CdGaPr in P4/ncc by ML-r2SCAN => bulk resistivity at room temperature 50 μΩ-cm